Surrogate-model predictions

surrogate r2SCAN+rVV10 run on cubic Ir₃Ge₇(110)/hexagonal Tc(0001) stack finished: work of separation = 3.5 J/m²